Estimated by a model fitted to DFT

## MAX-phase Zr$_{2}$InN(10$\bar{1}$0) deposited on bcc Ta(110)
estimated r²SCAN+rVV10 results
interfacial work of separation: 2.13 J m-2

## TaN(10$\bar{1}$1) (P$\bar{6}$2m) deposited on hexagonal Nb$_{5}$N$_{6}$(10$\bar{1}$0)
estimated r²SCAN+rVV10 results
interfacial work of separation: 3.66 J m-2

## tetragonal Ni$_{3}$P(101) deposited on β-TeO$_{3}$(10$\bar{1}$1)
estimated r²SCAN+rVV10 results
remark: this method failed a lab check: work of separation
interfacial work of separation: 3.21 J m-2

## orthorhombic Pd$_{7}$Se$_{4}$(010) deposited on tetragonal TiAl$_{3}$(112)
estimated r²SCAN+rVV10 results
interfacial work of separation: 2.98 J m-2

## Pnma NiGe(101) on Cmc21 Rb2Se3(110)
estimated r²SCAN+rVV10 results
remark: this method failed a lab check: work of separation
interfacial work of separation: 0.95 J m-2

## tetragonal MnAl(001) deposited on tetragonal Mo$_{5}$Si$_{3}$(100)
estimated r²SCAN+rVV10 results
interfacial work of separation: 4.41 J m-2

## Pm-3m ScAl3(100) on Pnma SrSnO3(010)
estimated r²SCAN+rVV10 results
remark: this method failed a lab check: work of separation
interfacial work of separation: 2.82 J m-2

## P63/mmc AlTi4N3(0001) on F-43m GaP(111)B
estimated r²SCAN+rVV10 results
remark: this method failed a lab check: work of separation
interfacial work of separation: 3.95 J m-2

## hexagonal PtSb(10$\bar{1}$0) deposited on hexagonal ZrNi$_{3}$(10$\bar{1}$0)
estimated r²SCAN+rVV10 results
interfacial work of separation: 3.24 J m-2

## cubic PbS(110) deposited on orthorhombic LaScO$_{3}$(100)
estimated r²SCAN+rVV10 results
interfacial work of separation: 0.94 J m-2

## orthorhombic antiperovskite Ba$_{3}$GeO(010) deposited on cubic LiCl(100)
estimated r²SCAN+rVV10 results
interfacial work of separation: 0.54 J m-2

## η′-Cu$_{6}$Sn$_{5}$(001) deposited on monoclinic TaAs$_{2}$(20$\bar{1}$)
estimated r²SCAN+rVV10 results
interfacial work of separation: 1.74 J m-2